Neural-network predictions for real and hypothetical materials

formula  space group  functional  VBM depth below vacuum [eV]
(2-1-16) rhombohedral Ni$_6$Ga$_2$O$_9$ surface  R-3, no. 148  ML-r²SCAN+U  5.43
(100) monoclinic BaBi$_3$O$_4$SI surface  C2/m, no. 12  ML-r2SCAN  5.72
(111) tetragonal ordered BeTe$_{0.5}$Se$_{0.5}$ surface  P4$_1$2$_1$2, no. 92  ML-r²SCAN+rVV10  5.82
(001) tetragonal GaSiO$_3$ surface  I4$_1$/a, no. 88  ML-r2SCAN  6.08
(110) cubic Rb$_2$PbHgF$_6$ surface  Fm-3m, no. 225  ML-r2SCAN  6.15
(010) orthorhombic CdZn$_2$Ge$_3$As$_2$P$_4$ surface  Fdd2, no. 43  ML-r2SCAN  5.38
(001) monoclinic Tl$_2$Hg$_3$Se$_4$ surface  C2/c, no. 15  ML-r²SCAN+rVV10  5.17
(201) orthorhombic LiSiAsTe surface  Pca2$_1$, no. 29  ML-r²SCAN+rVV10  5.20
(01-18) rhombohedral Ge$_6$O$_9$N$_2$ surface  R-3c, no. 167  ML-r²SCAN+rVV10  6.91
(116) tetragonal CsUO$_3$Cl surface  P-4, no. 81  ML-r2SCAN  6.49
(100) cubic BaIn$_2$O$_4$ surface  Fd-3m, no. 227  ML-r2SCAN  4.75
(11-23) rhombohedral TlBiS$_2$ surface  R-3m, no. 166  ML-r²SCAN+rVV10  4.65